Estimates, from a fitted model

ML-estimated bulk modulus B [GPa]
Fe$_4$YbP$_{12}$: 150
Ru$_2$V$_{10}$Gd$_4$O$_{29}$: 116
Sn$_5$Ag$_6$: 67
AgDyRb$_2$F$_6$ (Fm$\bar{3}$m): 46.4
YGe$_3$: 78
Cl33Mo2Rb3Sc2: 10.0
MgZnV2O7: 73
Nb$_{0.87}$Ti$_{0.13}$B$_2$: 284
Eu$_{0.92}$Sr$_{0.08}$: 12.3
Ba$_2$MgGe$_{1.92}$Si$_{0.08}$O$_7$: 83
K1.24Na0.76MgC2O6: 56
Nd$_{0.2}$Eu$_{0.8}$: 13.0
Fe$_2$Sm$_2$SrSe$_7$: 54
Sr3Ge6Si: 50.1
Pd$_2$Zr: 151
Sr7CoLaAg3: 22.2
Ba5P3: 33.4
Gd$_2$SiF$_2$: 78
LaCa$_{0.02}$Ag$_{0.98}$: 48.9
KInSi$_2$O$_6$: 86
BiTa$_4$Ce$_4$: 69
SnMnCu: 72
Be$_3$Al$_{1.95}$Cr$_{0.05}$Si$_6$O$_{18}$: 175
Al$_2$C$_9$O$_{12}$: 17.6
WPtMgO$_6$: 179
Zn$_{0.94}$Cd$_{0.06}$Ni: 143
CdI (F$\bar{4}$3m): 19.5
Cu2SbBP2O10: 71
GaSiYb$_6$C$_4$: 89
VB$_{0.5}$C$_{1.5}$: 268
Pb0.8In0.2O: 42.3
Sr$_2$LiO$_2$Cu$_2$Se$_2$: 63